# ML estimates for materials that may not exist

Within ML-r2SCAN+rVV10, P28H36N2O4S2 in P-1 is found to have an energy of formation of -0.25 eV/atom.
Within ML-PBEsol, the (10-14) face of trigonal CGeZn in P-3, trigonal is found to have a surface energy of 0.75 J/m2.